Estimated by a model fitted to DFT

Crystal & Theory & Remark & Work of separation [J/m²] \\
\hline
Te(10$\bar{1}$0) [P3$_1$21]/Cu$_2$ZnSiTe$_4$(001) [I$\bar{4}$2m] stack & ML-predicted r2SCAN+rVV10 & - & 0.41 \\
TiAl(101)/ζ-Fe2N-type V$_2$C(111) & ML-predicted r2SCAN+rVV10 & this method has passed no lab check, and failed one on pairs that react & 3.58 \\
Ba(110)/rock salt-type SrO(110) & ML-predicted r2SCAN+rVV10 & this method failed a lab check: a work of adhesion's change between two substrates & 1.09 \\
NiAl(110)/rutile-type RuO$_2$(100) & ML-predicted r2SCAN+rVV10 & this method has passed no lab check, and failed one on pairs that react & 2.86 \\
ScB$_{12}$(100) [Fm$\bar{3}$m]/ZnAl$_2$S$_4$(100) [Fd$\bar{3}$m] stack & ML-predicted r2SCAN+rVV10 & this method failed a lab check: work of separation & 1.22 \\
Fd-3m HfW2(110) on Pm-3m NdHg(110) & ML-predicted r2SCAN+rVV10 & - & 3.24 \\
Sn(110) [I4$_1$/amd]/MnTe(10$\bar{1}$2) [P6$_3$/mmc] stack & ML-predicted r2SCAN+rVV10 & this method failed a lab check: work of separation & 0.8 \\
R32 Ni3S2(10-11) on Fm-3m CoSi2(110) & ML-predicted r2SCAN+rVV10 & - & 1.95 \\
YSi$_2$(10$\bar{1}$1) [P6/mmm]/Na(110) [Im$\bar{3}$m] stack & ML-predicted r2SCAN+rVV10 & - & 0.89 \\
Ni(111)/ζ-Fe2N-type W$_2$C(111) & ML-predicted r2SCAN+rVV10 & this method has passed no lab check, and failed one on pairs that react & 3.82 \\
P42/mnm TaO2(100) on Pnma ScAlO3(110) & ML-predicted r2SCAN+rVV10 & this method failed a lab check: work of separation & 1.77 \\
Ta$_2$Ni(211) [I4/mcm]/CdTe(110) [F$\bar{4}$3m] stack & ML-predicted r2SCAN+rVV10 & this method failed a lab check: work of separation & 1.97 \\
K$_2$PtS$_2$(001) [Immm]/KI(110) [Fm$\bar{3}$m] stack & ML-predicted r2SCAN+rVV10 & - & 0.4 \\
CuS$_2$(100) [Pa$\bar{3}$]/CuAlO$_2$(01$\bar{1}$2) [R$\bar{3}$m] stack & ML-predicted r2SCAN+rVV10 & this method failed a lab check: work of separation & 0.72 \\
Mo(110)/C(110) (diamond type) & ML-predicted r2SCAN+rVV10 & this method failed its lab check & 5.64 \\
Fm-3m PbSe(100) on I-42d CuInTe2(110) & ML-predicted r2SCAN+rVV10 & - & 0.43 \\
Ta(111) [Im$\bar{3}$m]/ErMg(111) [Pm$\bar{3}$m] stack & ML-predicted r2SCAN+rVV10 & - & 3.18 \\
Y$_2$BiO$_2$(101) [I4/mmm]/ZrTe$_2$(0001) [P$\bar{3}$m1] stack & ML-predicted r2SCAN+rVV10 & - & 0.75 \\
Co(100) [Fm$\bar{3}$m]/VFeSb(110) [F$\bar{4}$3m] stack & ML-predicted r2SCAN+rVV10 & this method failed a lab check: work of separation & 3.55 \\
W(110) [Im$\bar{3}$m]/FeAl$_3$Si$_2$(110) [Pbcn] stack & ML-predicted r2SCAN+rVV10 & - & 4.11 \\
KHoS$_2$(10$\bar{1}$4) [R$\bar{3}$m]/Cu$_2$HgSiTe$_4$(110) [I$\bar{4}$2m] stack & ML-predicted r2SCAN+rVV10 & - & 0.48 \\
Y$_3$Ge$_5$(011) [Fdd2]/Ni(100) [Fm$\bar{3}$m] stack & ML-predicted r2SCAN+rVV10 & - & 3.47 \\
P63/mmc Tm(10-11) on P-62m CaAgAs(10-10) & ML-predicted r2SCAN+rVV10 & this method failed a lab check: work of separation & 2.52 \\
Y(0001)/rutile-type SnO$_2$(100) & ML-predicted r2SCAN+rVV10 & this method failed a lab check: a work of adhesion's change between two substrates & 5.9 \\